Estimates for ideal, clean interfaces

- Cmcm YGe3(001) on R3c BaB2O4(11-20): estimated r2SCAN+rVV10 (remark: this method failed a lab check: work of separation) work of separation 0.9 J/m²
- Pm-3m NbIr3(100) on Fm-3m Ni(100): estimated r2SCAN+rVV10 work of separation 5.4 J/m²
- rhombohedral BaTiO3(11-20) covered by orthorhombic Ir2Si(100): estimated r2SCAN+rVV10 (remark: this method failed a lab check: work of separation) work of separation 1.4 J/m²
- tetragonal Ti2N(110) covered by orthorhombic Pd2B(010): estimated r2SCAN+rVV10 work of separation 4.4 J/m²
- cubic LaN(100) covered by rhombohedral BaSnF6(10-10): estimated r2SCAN+rVV10 work of separation 1.1 J/m²
- hexagonal Ru(0001) covered by cubic Fe3O4(111): estimated r2SCAN+rVV10 work of separation 3.2 J/m²
- hexagonal MgTe(10-10) covered by tetragonal Hf3Ge2(100): estimated r2SCAN+rVV10 (remark: this method failed a lab check: work of separation) work of separation 1.3 J/m²
- orthorhombic ZnCl2(010) covered by B2 HoHg(110): estimated r2SCAN+rVV10 (remark: this method failed a lab check: work of separation) work of separation 1.5 J/m²
- hexagonal BeO(0001)B covered by tetragonal CoSn2(110): estimated r2SCAN+rVV10 (remark: this method failed a lab check: work of separation) work of separation 1.3 J/m²
- tetragonal Ba2PbO4(112) covered by monoclinic As2Te3(001): estimated r2SCAN+rVV10 work of separation 0.8 J/m²
- P213 RhSi(100) on Fm-3m ScSb(100): estimated r2SCAN+rVV10 work of separation 1.6 J/m²
- Fd-3m LaPt2(110) on Ama2 Sr2GeSe4(100): estimated r2SCAN+rVV10 (remark: this method failed a lab check: work of separation) work of separation 1.5 J/m²
- Fm-3m RbCl(100) on R-3 BaSnF6(10-10): estimated r2SCAN+rVV10 work of separation 0.3 J/m²
- cubic LuRh2(110) covered by pyrochlore Bi2Ru2O7(110): estimated r2SCAN+rVV10 work of separation 3.5 J/m²
- hexagonal BN(0001) covered by CsCl-type HoRh(110): estimated r2SCAN+rVV10 (remark: this method failed a lab check: work of separation) work of separation 0.5 J/m²
- tetragonal AlGaAs2(100) [zincblende (110)] covered by cubic ScPt(110): estimated r2SCAN+rVV10 (remark: this method failed a lab check: work of separation) work of separation 1.9 J/m²